Machine-learning estimates, not calculations

Crystal; Symmetry; System; Functional; Remark; Result
monoclinic HfO2; -; first-neighbour pair formed by interstitial N and Mn at a site normally held by Hf; surrogate HSE06; -; charge-conserving binding energy for Mn_Hf(-3) + N_i(-3) → Mn_Hf–N_i(-6) -1.59 eV
InGaZnO4; P2/m; extra, interstitial O atom beside a Zn_Ga substitution, an ordered alloy; surrogate HSE06; -; binding energy, neutral complex from neutral partners 0.85 eV
4H-SiC; -; S-on-C substitution adjacent to the F-on-Si substitution; surrogate HSE06; shallow levels aren't counted; (+3/+2) level measured from the valence band maximum 0.66 eV
diamond cubic Si; -; nearest-neighbour pair of an extra Fe atom between lattice sites and a single Na interstitial; estimated HSE06; shallow levels aren't counted; +2/+1 level relative to the VBM 0.33 eV
cuprite (Cu2O); -; substitutional In on the Cu sublattice paired with a C atom at an interstitial site; ML-estimated HSE06; -; binding energy in the neutral charge state 0.76 eV
BeO; P63mc; interstitial Cr diffusion, wurtzite, charge +3; surrogate HSE06; -; long-range migration barrier 2.18 eV
α-Al2O3; -; Nb_Al-Cr_i pair; surrogate HSE06; -; fixed-charge binding energy (q = +5) -1.93 eV
zinc-blende BAs; -; zinc on the boron site paired with an extra, interstitial chromium atom; estimated HSE06; shallow levels aren't counted; transition level for +1/0 relative to the VBM 0.03 eV